Estimates from a network trained on simulations (not first-principles results)

- ScZr$_{3}$ (P$\bar{4}$m2): ML-r²SCAN density of states at the Fermi level 1.1 per eV per atom